Machine-learning estimates, not calculations

Task: estimate the estimated HSE result for the Mn–Ga complex (MnGa–GaN) in GaN.
Answer: binding energy (positive if they attract) (Ga_N(+2) + Mn_Ga(0) → Ga_N–Mn_Ga(+2)) 2.4 eV

Task: estimate the surrogate HSE result for the S–Na complex (SO–NaSr) in antiferrodistortive TiSrO3.
Answer: binding energy (positive if they attract) (Na_Sr(-1) + S_O(+4) → Na_Sr–S_O(+3)) 0.56 eV

Q: What does estimated HSE give for the P–N complex (PO–NO) in ferroelectric orthorhombic HfO2?
A: The binding energy (positive if they attract) (N_O(-1) + P_O(+1) → N_O–P_O(0)) is 1.33 eV.

Q: What does ML-predicted HSE give for the Ga–B complex (GaC–BC) in 4H-SiC?
A: The binding energy (positive if they attract) (B_C(0) + Ga_C(+2) → B_C–Ga_C(+2)) is 1.22 eV.

Task: estimate the ML-HSE result for C on O's site next to W on Ti's site in anatase TiO2 in I41/amd.
Answer: binding energy (positive if they attract) (C_O(-2) + W_Ti(+2) → C_O–W_Ti(0)) 1.4 eV

Task: estimate the ML-HSE result for the Li–C complex (Li(i)–C(Si)) in low quartz (SiO2).
Answer: binding energy (positive if they attract) (C_Si(0) + Li_i(-1) → C_Si–Li_i(-1)) 2.17 eV

Task: estimate the estimated HSE result for Se on O's site next to interstitial Na in hexagonal La2O3 in P-3m1.
Answer: binding energy (positive if they attract) (Se_O(+4) + Na_i(+1) → Se_O–Na_i(+5)) -0.23 eV

Task: estimate the estimated HSE result for the Se–N complex (SeO–NO) in monoclinic ordered Hf0.5Zr0.5O2 in Pc, no. 7 (chemically ordered alloy).
Answer: binding energy (positive if they attract) (N_O(-1) + Se_O(0) → N_O–Se_O(-1)) 0.14 eV

Q: What does surrogate HSE give for the vacancy–Ti complex (VB–TiB) in hexagonal BN?
A: The binding energy (positive if they attract) (Ti_B(+1) + v_B(-1) → Ti_B–v_B(0)) is 3.07 eV.

Task: estimate the estimated HSE result for the Ga–F complex (GaIn–FP) in InP.
Answer: binding energy (positive if they attract) (Fermi level at the conduction band's bottom) 0.44 eV

Task: estimate the ML-predicted HSE result for the S–Cu complex (SO–CuIn) in bixbyite In2O3 in Ia-3, no. 206.
Answer: binding energy (positive if they attract) (Cu_In(0) + S_O(+2) → Cu_In–S_O(+2)) 3.17 eV

Q: What does estimated HSE give for Na on Al's site next to Zn on Al's site in wurtzite AlN in P63mc?
A: The binding energy (positive if they attract) (Na_Al(-2) + Zn_Al(-1) → Na_Al–Zn_Al(-3)) is -1.09 eV.

Q: What does surrogate HSE give for the Cr–vacancy complex (Cr(i)–V(Mo)) in molybdenite (MoS2) in P63/mmc, no. 194?
A: The binding energy (positive if they attract) (v_Mo(-2) + Cr_i(+1) → v_Mo–Cr_i(-1)) is 3.28 eV.

Task: estimate the ML-HSE result for Te on N's site next to interstitial Na in β-Si3N4 in P63/m.
Answer: binding energy (positive if they attract) (Te_N(-1) + Na_i(+1) → Te_N–Na_i(0)) 1.76 eV

Q: What does ML-predicted HSE give for the Ta–S complex (TaGe–SO) in alpha-quartz GeO2 in P3121, no. 152?
A: The binding energy (positive if they attract) (S_O(+2) + Ta_Ge(+1) + h⁺ → S_O–Ta_Ge(+4)) is -0.9 eV.

Q: What does ML-predicted HSE give for the Sr–C complex (SrGe–CGe) in Ge?
A: The binding energy (positive if they attract) (between neutral defects) is 1.17 eV.